Approximate values from a learned model for known or invented materials

[ML-r2SCAN+rVV10] Ca3ZnS4 (space group P-43m): mean linear CTE at 300 K = 5.4 ppm/°C
[ML-r2SCAN, quasi-harmonic to first order] MgOs2P (space group Amm2, no. 38): α_V/3 at 300 K (r2SCAN) = 7.5 ppm/°C
[ML-r2SCAN+rVV10, quasi-harmonic to first order] Mg2AsN3 (space group Cmc21, no. 36): α_V/3 at 300 K (r2SCAN) = 5.0 ppm/°C
[ML-r2SCAN, quasi-harmonic to first order] Ta6TiN7 (space group C2/m, no. 12): α_V/3 at 300 K (r2SCAN) = 5.9 ppm/°C
[ML-r²SCAN] NiCO3·5H2O (space group P1, no. 1): mean linear CTE at 300 K = 16.9 ppm/°C
[ML-r²SCAN] Ni2AgSn2Rh6 (space group Pm-3m, no. 221): mean linear CTE at 300 K = 11.4 ppm/°C
[ML-r2SCAN+rVV10] NiTi3S6 (space group P31m, no. 157): mean linear CTE at 300 K = 13.9 ppm/°C
[ML-r2SCAN, quasi-harmonic to first order] Ba5Te2W3O20 (space group I41/a): α_V/3 at 300 K (r2SCAN) = 10.4 ppm/°C
[ML-r²SCAN] TeCo4Sb12 (space group Im-3, no. 204): mean linear CTE at 300 K = 10.4 ppm/°C
[ML-r2SCAN, quasi-harmonic to first order] PtAgAu3 (space group C2/c): α_V/3 at 300 K (r2SCAN) = 15.5 ppm/°C
[ML-r²SCAN] Zr4NbSi4 (space group Pnma, no. 62): mean linear CTE at 300 K = 7.2 ppm/°C
[ML-r2SCAN, quasi-harmonic to first order] Ag6InSi (space group P-6, no. 174): α_V/3 at 300 K (r2SCAN) = 22.8 ppm/°C
[ML-r²SCAN] HfSnS3 (space group Pnma, no. 62): mean linear CTE at 300 K = 11.9 ppm/°C
[ML-r2SCAN, quasi-harmonic to first order] Hf4Nb8PC10 (space group C2/m, no. 12): α_V/3 at 300 K (r2SCAN) = 5.8 ppm/°C
[ML-r2SCAN, quasi-harmonic to first order] TiV3Ga2 (space group C2/m, no. 12): α_V/3 at 300 K (r2SCAN) = 10.0 ppm/°C
[ML-r2SCAN, quasi-harmonic to first order] C4BN3 (space group Pm-3m, no. 221): α_V/3 at 300 K (r2SCAN) = 4.5 ppm/°C
[ML-r2SCAN+rVV10] K2Ni2US4 (space group C2/m, no. 12): mean linear CTE at 300 K = 17.3 ppm/°C
[ML-r2SCAN, quasi-harmonic to first order] AgFeSi2 (space group P21, no. 4): α_V/3 at 300 K (r2SCAN) = 12.6 ppm/°C
[ML-r²SCAN] BaNb3O6 (space group Immm, no. 71): mean linear CTE at 300 K = 7.0 ppm/°C
[ML-r²SCAN] SrZnAl3 (space group I-4m2, no. 119): mean linear CTE at 300 K = 15.4 ppm/°C
[ML-r²SCAN] Mn3Zn (space group Pm-3m, no. 221): mean linear CTE at 300 K = 16.3 ppm/°C
[ML-r2SCAN+rVV10, quasi-harmonic to first order] CdInPS (space group R3m, no. 160): α_V/3 at 300 K (r2SCAN) = 4.2 ppm/°C
[ML-r2SCAN, quasi-harmonic to first order] TiSnO4 (space group P2/c): α_V/3 at 300 K (r2SCAN) = 5.1 ppm/°C
[ML-r²SCAN] CrPtRh (space group Fd-3m, no. 227): mean linear CTE at 300 K = 9.6 ppm/°C
[ML-r2SCAN, quasi-harmonic to first order] Sr6Mg23InFeCo7 (space group F-43m): α_V/3 at 300 K (r2SCAN) = 18.2 ppm/°C
[ML-r²SCAN] Ag3PSe4 (space group Pmn21): mean linear CTE at 300 K = 14.7 ppm/°C
[ML-r2SCAN, quasi-harmonic to first order] Co6Ag7 (space group R-3m): α_V/3 at 300 K (r2SCAN) = 17.4 ppm/°C
[ML-r2SCAN, quasi-harmonic to first order] Hf2Te (space group P63/mmc, no. 194): α_V/3 at 300 K (r2SCAN) = 8.0 ppm/°C
[ML-r2SCAN, quasi-harmonic to first order] KTlCo2NiO6 (space group P2/m, no. 10): α_V/3 at 300 K (r2SCAN) = 9.9 ppm/°C
[ML-r2SCAN, quasi-harmonic to first order] Cr2Ni5Ir (space group Pbam, no. 55): α_V/3 at 300 K (r2SCAN) = 10.5 ppm/°C
[ML-r²SCAN] Ga2AlTe3 (space group C2/m, no. 12): mean linear CTE at 300 K = 11.7 ppm/°C
[ML-r2SCAN+rVV10] CaRh4P3 (space group P4/mmm, no. 123): mean linear CTE at 300 K = 10.0 ppm/°C